Surrogate-model predictions

ML-estimated hybrid DFT (HSE06) run on tetragonal hafnium silicate in I4₁/amd, (I_O–Mo_Hf) defect complex (remark: shallow levels aren't counted) finished: charge-state transition level (-2/-3) under the CBM = 0.7 eV
ML-estimated hybrid DFT (HSE06) run on zincite (zinc oxide), (Ag_Zn–P_O) defect complex (remark: shallow levels aren't counted) finished: charge-state transition level (-1/-2) under the CBM = 0.07 eV
ML-hybrid DFT (HSE06) run on w-aluminum nitride, (Mg_Al–Crᵢ) defect complex (remark: shallow levels aren't counted) finished: charge-state transition level (0/-1) under the CBM = 1.08 eV
surrogate hybrid DFT (HSE06) run on bixbyite indium oxide, (Sr_In–Nᵢ) defect complex (remark: shallow levels aren't counted) finished: charge-state transition level (0/-1) under the CBM = 0.12 eV
estimated hybrid DFT (HSE06) run on C in Fd-3m, S on C's site next to interstitial Fe (remark: shallow levels aren't counted) finished: charge-state transition level (0/-1) under the CBM = 0.7 eV
estimated hybrid DFT (HSE06) run on alpha-Al2O3 in R-3c, Be on Al's site next to Ca on Al's site (remark: shallow levels aren't counted) finished: charge-state transition level (+2/+1) under the CBM = 7.83 eV
estimated hybrid DFT (HSE06) run on HfO2 in Pca21, Be on Hf's site next to Ta on Hf's site (remark: shallow levels aren't counted) finished: charge-state transition level (-2/-3) under the CBM = 0.61 eV
ML-predicted hybrid DFT (HSE06) run on hexagonal La2O3 in P-3m1, Re on La's site next to interstitial C (remark: shallow levels aren't counted) finished: charge-state transition level (-1/-2) under the CBM = 1.27 eV